Estimates for ideal, clean interfaces

estimated r2SCAN+rVV10 gives Pm-3m ZrIr3(111) on R-3 In6WO12(0001) (remark: this method failed a lab check: work of separation) a work of separation of 1.9 J/m².
estimated r2SCAN+rVV10 gives a RbTmS2 (10-11)/BaBr2 (101) junction a work of separation of 0.6 J/m².
estimated r2SCAN+rVV10 predicts that Fm-3m Li3Sb(111) on P42/mnm SnO2(100) has a work of separation of 1.3 J/m².
estimated r2SCAN+rVV10 gives P21/m Ir4Si5(001) on Pm-3m KMgH3(110) (remark: this method failed a lab check: work of separation) a work of separation of 1.5 J/m².
estimated r2SCAN+rVV10 gives Fm-3m HfC(100) on Pnma IrSi(101) a work of separation of 2.9 J/m².
estimated r2SCAN+rVV10 predicts that an InN (10-10)/BiOBr (001) junction has a work of separation of 0.4 J/m².
estimated r2SCAN+rVV10 predicts that a Ta2N (11-2-1)/ZrB2 (0001) junction has a work of separation of 5.4 J/m².
estimated r2SCAN+rVV10 gives a ScPd3 (111)/NbTe2 (20-1) junction a work of separation of 1.6 J/m².
estimated r2SCAN+rVV10 predicts that a TaB (111)/K (110) junction has a work of separation of 1 J/m².
estimated r2SCAN+rVV10 predicts that the interface between Nb (110) and Mo-terminated MoB2 (0001) (rhombohedral MoB2 structure) (remark: this method has passed no lab check, and failed one on pairs that react) has a work of separation of 5.1 J/m².
estimated r2SCAN+rVV10 gives a VN (100)/ZrSiS (001) junction a work of separation of 0.7 J/m².
estimated r2SCAN+rVV10 predicts that a Ta2N (11-2-1)/GaGeTe (0001) junction (remark: this method failed a lab check: work of separation) has a work of separation of 1.1 J/m².
estimated r2SCAN+rVV10 gives a LaCd (100)/Ba3SnO (111) junction a work of separation of 1.5 J/m².
estimated r2SCAN+rVV10 predicts that a LiPd (10-10)/Pt (100) junction has a work of separation of 3.9 J/m².
estimated r2SCAN+rVV10 predicts that an Al (100)/Ta (110) junction has a work of separation of 4.4 J/m².
estimated r2SCAN+rVV10 predicts that the interface between Al (001) and Pt-terminated PtCoO2 (0001) (delafossite structure) (remark: this method has passed no lab check, and failed one on pairs that react) has a work of separation of 6 J/m².
estimated r2SCAN+rVV10 gives a Ni3P (110)/BaCeO3 (001) junction (remark: this method failed a lab check: work of separation) a work of separation of 1.3 J/m².
estimated r2SCAN+rVV10 gives a KNO3 (11-20)/Na2Se (111) junction a work of separation of 0.3 J/m².
estimated r2SCAN+rVV10 gives an Ag (110)/BaGeF6 (01-12) junction (remark: this method failed a lab check: work of separation) a work of separation of 0.6 J/m².
estimated r2SCAN+rVV10 predicts that a NbIr (101)/ZrSi2 (010) junction has a work of separation of 4.6 J/m².
estimated r2SCAN+rVV10 predicts that the interface between W (110) and VN (110) (rock salt structure) (remark: this method has passed no lab check, and failed one on pairs that react) has a work of separation of 4.5 J/m².
estimated r2SCAN+rVV10 gives Fd-3m ZnAl2O4(100) on I41/a BaMoO4(001) a work of separation of 1.9 J/m².
estimated r2SCAN+rVV10 predicts that a MoP2 (010)/BeS (100) junction (remark: this method failed a lab check: work of separation) has a work of separation of 1.1 J/m².
estimated r2SCAN+rVV10 predicts that the interface between Mg (0001) and HfO2 (111) (baddeleyite structure) (remark: this method failed a lab check: a work of adhesion's change between two substrates) has a work of separation of 0.8 J/m².